Surrogate-model predictions for known or invented materials

We ran ML-r²SCAN on a neutral Mn vacancy in V3Mn4Ga [Im-3m] (Mn-rich) and found that its E_f is 2.14 eV.
When Ni4PN [No. 71] is calculated with ML-r2SCAN+rVV10, the enthalpy of formation is -0.21 eV/atom.
When La4RuAl12 [No. 229] is calculated with ML-r²SCAN, the G-modulus is 55 GPa.
We ran ML-r²SCAN on the (001) surface of HfFSb [I4/mmm] and found that its r2SCAN-calculated sulfur adsorption energy ΔE_S is -0.55 eV.